Neural-network predictions for real and hypothetical materials:

SnGeBi6Se6S6 (Imm2) by ML-r²SCAN+rVV10 -> bulk modulus B0 38.8 GPa
Ga11AlO18(0 1 1) surface (Cmcm) by an ML model of the study of adsorption in HSE06 (starting from r²SCAN's structures) -> hydrogen adsorption energy calculated with the HSE06 hybrid functional -0.07 eV
P42/mnm RuO2(100) on Fm-3m Cs2ZrCl6(110) by ML-r²SCAN+rVV10 with HSE06 band edges (remark: this method failed a lab check) -> electron Schottky barrier 2.06 eV
GaN (000-1)/TiIr interface by ML-r²SCAN -> interface energy 0.26 J/m2
Mg2PtGa8 (P4/mmm), (113) surface by ML-r²SCAN -> work function 4.13 eV
amorphous Ta20S18Nb62 by ML-r²SCAN with HSE06's shift (remark: a learned potential made the glass; this method failed a lab check) -> predicted Tauc-plot optical bandgap 2.95 eV
Zn on ZnO(10-10) by ML-r²SCAN with HSE06 band edges (remark: this method failed a lab check) -> electron Schottky barrier -0.06 eV
IrTe2/single-layer GaTe by ML-r²SCAN+rVV10 -> Wad (unrelaxed) 0.27 J/m2
P63/mmc CuS(0001) on P4/nmm WO3(001) by ML-r²SCAN+rVV10 with HSE06 band edges (remark: this method failed a lab check) -> electron Schottky barrier -0.53 eV
Cu3P4S3Br3 (Pnma), tellurium substitutional on bromine (Te_{Br}) by ML-r²SCAN with HSE06 band edges (remark: further charges may be stable) -> (0/-) thermodynamic transition level above the valence band edge 1.44 eV
RhSbSe (P213), fluorine substitutional on selenium (F_{Se}), under the most favorable growth conditions for the defect by ML-r²SCAN with HSE06 band edges (remark: further charges may be stable) -> ΔHf (EF = E_VBM + Eg/2) 1.37 eV
Sc2Cu4SnAs3 (P-4m2) by ML-r²SCAN -> Drude plasma frequency 3.93 eV
AuSiTe (Pnma) by ML-r²SCAN+rVV10 -> shear modulus G 15.1 GPa
Mg13Cd4Al12 (I-43m) by ML-PBEsol -> shear modulus G 23.6 GPa
ZnSe (110)/Eu interface by ML-r²SCAN -> interface energy -4.46 J/m2
BaSrLaMgO6 (C2/m) by ML-HSE06 -> predicted band gap Eg 0.00 eV